{"compound": "Lu2S4Sr4Te9Tl12", "space_group": "P-1", "method": "ML-r²SCAN", "high-frequency relative permittivity": 9.5}
{"compound": "Cu3DyS3", "space_group": "R-3", "system": "Li incorporated on the Cu sublattice, defect formation energy minimized over growth conditions", "method": "ML-r2SCAN+rVV10 with HSE06 band edges", "remark": "further charges may be stable", "formation energy for EF in the middle of the band gap [eV]": 0.15}